Estimated by a model fitted to DFT

ML-estimated r²SCAN+rVV10 gives the PrMg(100)/cubic GeTe(100) interface (remark: this method failed a lab check: work of separation) an interface separation energy of 2.3 J/m^2.
ML-estimated r²SCAN+rVV10 predicts that Immm V3B4(112) on P63/mmc Ru(10-11) has an interface separation energy of 5.4 J/m^2.
ML-estimated r²SCAN+rVV10 predicts that the V(100)/LaMg3(110) interface has an interface separation energy of 2.6 J/m^2.
ML-estimated r²SCAN+rVV10 predicts that the LuIr2(100)/Hf3Te2(001) interface has an interface separation energy of 1.6 J/m^2.
ML-estimated r²SCAN+rVV10 predicts that Pm-3m TbHg(111) on P-1 CaGe2O5(010) (remark: this method failed a lab check: work of separation) has an interface separation energy of 2.4 J/m^2.
ML-estimated r²SCAN+rVV10 predicts that Ir(111) on NaTaO3(120) (orthorhombic perovskite type) (remark: this method failed a lab check: a work of adhesion's change between two substrates) has a work of interfacial separation per unit area of 1 J/m^2.
ML-estimated r²SCAN+rVV10 gives the Ta2C(0001)/NbTe2(20-1) interface an interface separation energy of 2 J/m^2.
ML-estimated r²SCAN+rVV10 predicts that the AlInN2(100) [wurtzite (11-20)]/Sr3Ti2O7(001) interface has an interface separation energy of 2.4 J/m^2.
ML-estimated r²SCAN+rVV10 gives the TiSi2(010) (Fddd)/Re(0001) interface an interface separation energy of 4.7 J/m^2.
ML-estimated r²SCAN+rVV10 gives NiAl(110) on RuO2(110) (rutile type) (remark: this method has passed no lab check, and failed one on pairs that react) a work of interfacial separation per unit area of 2.8 J/m^2.
ML-estimated r²SCAN+rVV10 predicts that the CsAgO(110)/Sm2O2Se(01-11) interface has an interface separation energy of 0.5 J/m^2.
ML-estimated r²SCAN+rVV10 predicts that the Ce2N2Se(01-11)/La2O2S(01-11) interface has an interface separation energy of 1.6 J/m^2.
ML-estimated r²SCAN+rVV10 gives Pm-3m LaPd3(110) on Pbam Y4C5(010) an interface separation energy of 2.9 J/m^2.
ML-estimated r²SCAN+rVV10 gives Im-3m Nb(110) on P63/mcm Zr5Si3(10-10) an interface separation energy of 4.5 J/m^2.
ML-estimated r²SCAN+rVV10 gives Fm-3m BaO(100) on P21/m ZrSe3(001) an interface separation energy of 0.4 J/m^2.
ML-estimated r²SCAN+rVV10 predicts that the Nb5B6(010)/Na(110) interface has an interface separation energy of 1.3 J/m^2.